Rough figures, taken from calculations and perturbed at random.

We consider interstitial La diffusion in garnet Y$_{3}$Al$_{5}$O$_{12}$ (q = +3) (remark: r2SCAN's barrier changed by -0.34 eV from the smaller supercell to the larger, so it may not be converged in the cell's size; In r2SCAN a form with the displaced host atom further from the guest, or the host further rearranged, lies up to 0.4 eV below the lowest compact form), for which the approximate HSE06 migration energy (E$_{m}$) for three-dimensional transport is 1.8 eV.
The short answer is that the approximate PBE0 association energy (N$_\text{O}^{2+}$ + H$_\text{i}^{+}$ → (N$_\text{O}$-H$_\text{i}$)$^{3+}$, isolated defects minus complex) for a N–H defect pair (N$_\text{O}$–H$_\text{i}$) in bixbyite In$_{2}$O$_{3}$ is -0.91 eV.
Estimated dopant energy difference (Si$_{0.5}$Ge$_{0.5}$ interior minus Si interior) for tellurium substituted for germanium or silicon at the interface of Si$_{0.5}$Ge$_{0.5}$ grown on Si(001) (impurity sheet density 1.69×10¹⁴ cm⁻²) (remark: the alloy is an ordered stand-in) (approximate r2SCAN): -0.1 eV.
With exchange and correlation described by approximate r2SCAN with HSE06 band edges, the electron injection barrier for YSb on 3C-SiC(001) (remark: this method failed its lab check) is about 0.67 eV.
The approximate r2SCAN prediction for the migration barrier height along [0 0 1] of interstitial W diffusion in zircon-type HfSiO$_{4}$ (q = +6) is about 2.06 eV.
With exchange and correlation described by approximate r2SCAN, the migration barrier height along [0 0 1] for interstitial Zr diffusion in corundum Al$_{2}$O$_{3}$ (q = +2) is 2.48 eV.
With approximate r2SCAN+rVV10 with HSE06 band edges, the valence band offset of Al$_{2}$O$_{3}$ with respect to BeTe for the monoclinic Al$_{2}$O$_{3}$(100)/zinc-blende BeTe(110) heterojunction is -3.40 eV.
Note that the approximate HSE06 association energy (neutral defects, isolated defects minus complex) for C on O's site next to Ca on Hf's site in monoclinic HfO2 (P21/c) (remark: the host may rearrange around Ca_Hf(0)) is 5.09 eV.
With approximate r2SCAN with HSE06 band edges, the hole injection barrier for the interface between Sc$_{5}$Si$_{3}$ and 6H-SiC(0001) (remark: this method failed its lab check) is about 1.9 eV.
